Machine-learning estimates, not calculations

[ML-predicted HSE06] o-HfO2 (Pca21), Mg atom occupying a Hf site next to an O_i interstitial: binding energy (positive if they attract) (Fermi level at the conduction band's bottom) = -0.19 eV
[surrogate HSE06] wurtzite GaN (P63mc), P_N-Ti_Ga complex: association energy for P_N(0) + Ti_Ga(0) → P_N–Ti_Ga(0) = 0.19 eV
[ML-estimated HSE06] monoclinic ZrO2 (P21/c), Re_Zr-V_O pair (remark: shallow levels aren't counted): ε(0/-1) above the valence band maximum = 4.47 eV
[surrogate HSE06] 4H-SiC, first-neighbour pair formed by As substituting for Si and the Mg_Si substitutional defect: binding energy (positive if they attract) (Fermi level at the valence band's top) = -0.15 eV
[estimated HSE06] theta-Al2O3 (C2/m), first-neighbour pair formed by a vacant Al site and substitutional Se on the O site: binding energy of the complex formed via Se_O(0) + v_Al(-2) → Se_O–v_Al(-2) = 2.49 eV
[surrogate HSE06] diamond cubic silicon (Fd-3m, #227), beryllium interstitial neighboring the vanadium interstitial (remark: shallow levels aren't counted): (0/1+) donor level above the valence band = 1.01 eV
[ML-HSE06] HfZrO4 (Pc), Re-on-Zr substitution next to the Mg-on-Zr substitution, an ordered alloy: association energy for Mg_Zr(-2) + Re_Zr(-3) → Mg_Zr–Re_Zr(-5) = -0.66 eV
[ML-estimated HSE06] monoclinic Ga2O3, Ti_Ga substitutional defect immediately neighbouring substitutional Se on the O site: binding energy (positive if they attract) (Se_O(+4) + Ti_Ga(+1) → Se_O–Ti_Ga(+5)) = -1.13 eV